Estimated by a model fitted to DFT

- tetragonal ZrSiS(001)/cubic Nb3Ge(100) junction: ML-predicted r2SCAN+rVV10 interface separation energy 2.34 J m-2
- hexagonal WN(10-10)/hexagonal MgTe(10-10) junction: ML-predicted r2SCAN+rVV10 (remark: this method failed a lab check: work of separation) interface separation energy 0.43 J m-2
- cubic TbHg(100)/tetragonal BiOF(001) junction: ML-predicted r2SCAN+rVV10 (remark: this method failed a lab check: work of separation) interface separation energy 2.4 J m-2
- Pm-3m LaMg(110) on Pm-3m TbMg(110): ML-predicted r2SCAN+rVV10 interface separation energy 1.78 J m-2
- cubic TmAu(111)/tetragonal Nb4O5(201) junction: ML-predicted r2SCAN+rVV10 interface separation energy 2.16 J m-2
- ε-Cu15Si4(100)/hexagonal TiSe(10-10) junction: ML-predicted r2SCAN+rVV10 interface separation energy 1.45 J m-2
- rhombohedral Al2O3(01-12)/M-LiTa3O8(010) junction: ML-predicted r2SCAN+rVV10 interface separation energy 2.25 J m-2
- Ba(110) on Sr-ended SrZrO3(101) (orthorhombic perovskite structure): ML-predicted r2SCAN+rVV10 (remark: this method failed a lab check: a work of adhesion's change between two substrates) work of interfacial separation per unit area 0.8 J m-2
- cubic Co2MnSi(111)/monoclinic La2Si2O7(001) junction: ML-predicted r2SCAN+rVV10 (remark: this method failed a lab check: work of separation) interface separation energy 1.43 J m-2
- orthorhombic TlF(100)/trigonal La2O3(01-11) junction: ML-predicted r2SCAN+rVV10 interface separation energy 0.39 J m-2
- GeO2(110) (rutile type)–NiAl(110) interface: ML-predicted r2SCAN+rVV10 (remark: this method failed a lab check: a work of adhesion's change between two substrates) work of interfacial separation per unit area 1.43 J m-2
- orthorhombic ScGe2(010)/tetragonal Zr3Te(110) junction: ML-predicted r2SCAN+rVV10 interface separation energy 4.29 J m-2
- rutile-type IrO2(100)/trigonal SrMg2N2(0001) junction: ML-predicted r2SCAN+rVV10 (remark: this method failed a lab check: work of separation) interface separation energy 2.06 J m-2
- lithium niobate-structured LiTaO3(10−10)–In(101) interface: ML-predicted r2SCAN+rVV10 (remark: this method failed a lab check: a work of adhesion's change between two substrates) work of interfacial separation per unit area 0.44 J m-2
- cubic HfN(100)/cubic CdF2(111) junction: ML-predicted r2SCAN+rVV10 (remark: this method failed a lab check: work of separation) interface separation energy 2.27 J m-2
- tetragonal TiAl(101)/orthorhombic LaBO3(011) junction: ML-predicted r2SCAN+rVV10 (remark: this method failed a lab check: work of separation) interface separation energy 1.03 J m-2
- hexagonal close-packed Lu(0001)/cubic LaB6(111) junction: ML-predicted r2SCAN+rVV10 interface separation energy 2.7 J m-2
- trigonal Ni2In3(01-11)/cubic GaSb(100) junction: ML-predicted r2SCAN+rVV10 (remark: this method failed a lab check: work of separation) interface separation energy 1.36 J m-2
- CrB-type NiB(110)/NaCl-type NaI(100) junction: ML-predicted r2SCAN+rVV10 (remark: this method failed a lab check: work of separation) interface separation energy 0.63 J m-2
- Fm-3m PrH2(110) on R-3c LaCuO3(10-14): ML-predicted r2SCAN+rVV10 interface separation energy 4.48 J m-2
- orthorhombic AuSn4(110)/cubic TiC(100) junction: ML-predicted r2SCAN+rVV10 interface separation energy 1.55 J m-2
- cubic Fe(110)/inverse perovskite Ti3AlN(110) junction: ML-predicted r2SCAN+rVV10 interface separation energy 4.65 J m-2
- cubic La(100)/cubic Ir(111) junction: ML-predicted r2SCAN+rVV10 interface separation energy 4.32 J m-2
- hexagonal TaB2(10-11)/cubic ZnTe(111)B junction: ML-predicted r2SCAN+rVV10 (remark: this method failed a lab check: work of separation) interface separation energy 0.74 J m-2